Estimated by a model fitted to DFT

formula & theory & remark & work of separation [J/m²] \\
\hline
Pm-3m ThTe(100) on P-43n Ag3PO4(100) & ML-predicted r²SCAN+rVV10 & this method failed a lab check: work of separation & 3.8 \\
P63/mmc ScTe(10-10) on Fm-3m Ir(100) & ML-predicted r²SCAN+rVV10 & - & 2.6 \\
PdSi(111) [Pnma]/FePd(001) [P4/mmm] & ML-predicted r²SCAN+rVV10 & - & 4.2 \\
ZrTe₂(0001) [P3̄m1]/YB₆(111) [Pm3̄m] & ML-predicted r²SCAN+rVV10 & - & 0.5 \\